## NaV2S4 (C2/m)
ML-r²SCAN results
remark: probably metallic, and in good metals electrons carry most of the heat
lower limit of lattice thermal conductivity: 0.827 W m⁻¹ K⁻¹

## Sc₄Y₅Zr (P4/mmm)
ML-r²SCAN results
remark: probably metallic, and in good metals electrons carry most of the heat
lower limit of lattice thermal conductivity: 0.579 W m⁻¹ K⁻¹

## C₈H₈NS₉Pr (P-1)
ML-r2SCAN+rVV10 results
lower limit of lattice thermal conductivity: 0.635 W m⁻¹ K⁻¹

## In₄SiS₄ (Pa-3)
ML-r²SCAN results
lower limit of lattice thermal conductivity: 0.510 W m⁻¹ K⁻¹

## Lu₅Y₃O₁₂ (I2₁2₁2₁)
ML-r²SCAN results
lower limit of lattice thermal conductivity: 1.12 W m⁻¹ K⁻¹

## Y₂Ta₁₇ (R-3m)
ML-r²SCAN results
remark: probably metallic, and in good metals electrons carry most of the heat
lower limit of lattice thermal conductivity: 0.594 W m⁻¹ K⁻¹

## Yb2AlWO6 (I4/mmm)
ML-r2SCAN+U results
remark: probably metallic, and in good metals electrons carry most of the heat
lower limit of lattice thermal conductivity: 1.33 W m⁻¹ K⁻¹

## MgNb42Ag3Pd3Rh5 (P-6m2)
ML-r²SCAN results
remark: probably metallic, and in good metals electrons carry most of the heat
lower limit of lattice thermal conductivity: 0.92 W m⁻¹ K⁻¹

## ScMnSn (I4/mmm)
ML-r²SCAN results
remark: probably metallic, and in good metals electrons carry most of the heat
lower limit of lattice thermal conductivity: 0.729 W m⁻¹ K⁻¹

## ThAl₄Ni₄Rh₃ (C2/m)
ML-r²SCAN results
remark: probably metallic, and in good metals electrons carry most of the heat
lower limit of lattice thermal conductivity: 1.07 W m⁻¹ K⁻¹

## Sr₂YFe₃S₈ (P-1)
ML-r2SCAN+U results
lower limit of lattice thermal conductivity: 0.627 W m⁻¹ K⁻¹

## BiMgCuSb₂ (C2/m)
ML-r²SCAN results
remark: probably metallic, and in good metals electrons carry most of the heat
lower limit of lattice thermal conductivity: 0.391 W m⁻¹ K⁻¹

## Zr₄InSiC₂ (P-6m2)
ML-r²SCAN results
remark: probably metallic, and in good metals electrons carry most of the heat
lower limit of lattice thermal conductivity: 1.16 W m⁻¹ K⁻¹

## La12H22Si2 (P4/mbm)
ML-r2SCAN+rVV10 results
remark: probably metallic, and in good metals electrons carry most of the heat
lower limit of lattice thermal conductivity: 0.90 W m⁻¹ K⁻¹

## La2Fe3Ga6 (P-62m)
ML-r²SCAN results
remark: probably metallic, and in good metals electrons carry most of the heat
lower limit of lattice thermal conductivity: 0.710 W m⁻¹ K⁻¹

## WMo₂Cr₃ (Cmmm)
ML-r²SCAN results
remark: probably metallic, and in good metals electrons carry most of the heat
lower limit of lattice thermal conductivity: 1.26 W m⁻¹ K⁻¹